Machine-learning estimates, not calculations

Ba on Si's site next to O on N's site in Si2N2O (space group Cmc21) was studied in ML-estimated HSE (remark: shallow levels aren't counted), where its transition level above valence band (+1/0) equals 1.32 eV.

Si_Hf–O_i in monoclinic ordered Hf0.5Zr0.5O2 (space group Pc, #7) (ordered mixed crystal) was studied in estimated HSE, where its binding energy (positive if they attract) (Si_Hf(-1) + O_i(-2) → Si_Hf–O_i(-3)) equals 0.31 eV.

Within surrogate r²SCAN, diffusion of boron-site lanthanum via boron vacancies in zinc-blende BAs (q=+3) is found to have a migration barrier of 3.91 eV.

Within surrogate HSE, Zn_Si–O_i in quartz (SiO2) (space group P3221, #154) is found to have a binding energy (positive if they attract) (Zn_Si(-2) + O_i(-2) → Zn_Si–O_i(-4)) of -2.33 eV.

Within ML-predicted HSE, Pd_Si–Si_i in diamond cubic Si (remark: shallow levels aren't counted) is found to have a transition level below conduction band (+2/+1) of 0.99 eV.

Diffusion of zinc-site indium via zinc vacancies in wurtzite ZnO (q=-1) was studied in surrogate r²SCAN, where its migration barrier equals 1.18 eV.

S on O's site next to Zn on Sn's site in rutile SnO2 (space group P42/mnm) was studied in ML-HSE, where its binding energy (positive if they attract) (S_O(+6) + Zn_Sn(0) → S_O–Zn_Sn(+6)) equals 4.5 eV.

Within ML-predicted HSE, Cl_C–O_C in 4H-SiC (remark: shallow levels aren't counted) is found to have a transition level above valence band (+3/+2) of 1.92 eV.

Within surrogate HSE, B_Cd–Na_i in zinc-blende CdTe (space group F-43m, #216) is found to have a binding energy (positive if they attract) (B_Cd(+1) + Na_i(+1) + 2 e⁻ → B_Cd–Na_i(0)) of -0.17 eV.

Within ML-predicted HSE, As_Sc–F_O in C-type Sc2O3 (remark: shallow levels aren't counted) is found to have a transition level above valence band (-1/-3) of 5.01 eV.

Nb on Ga's site next to interstitial Li in zinc-blende GaAs (space group F-43m) was studied in surrogate HSE (remark: shallow levels aren't counted), where its transition level below conduction band (+3/+2) equals 1.24 eV.

Within ML-estimated HSE, P_S–Ti_Zn in zinc-blende ZnS (space group F-43m, #216) is found to have a binding energy (positive if they attract) (between neutral defects) of 2.29 eV.

S_Sb–S_Sb in zinc-blende GaSb was studied in ML-estimated HSE (remark: shallow levels aren't counted), where its transition level above valence band (+2/0) equals 0.45 eV.

Sc_Ga–Zn_Ga in monoclinic Ga2O3 was studied in ML-predicted HSE, where its binding energy (positive if they attract) (Sc_Ga(0) + Zn_Ga(-1) → Sc_Ga–Zn_Ga(-1)) equals 0.06 eV.

Within ML-predicted HSE, Ge_Ga–Mg_In in monoclinic InGaZnO4 (space group P2/m, #10) (ordered mixed crystal) (remark: shallow levels aren't counted) is found to have a transition level above valence band (+1/0) of 0.16 eV.

An interstitial nickel atom adjacent to an interstitial vanadium atom in cubic CaF2 (space group Fm-3m, #225) was studied in ML-HSE (remark: shallow levels aren't counted), where its transition level above valence band (-1/-2) equals 9.31 eV.